Formula  Space group  Method  Shear modulus [GPa]
Tl2RuF6  C2/m  ML-DFT-r2SCAN  8.9
monoclinic BaLaAuSe$_{2}$O  No. 3  ML-r2SCAN+rVV10  23.5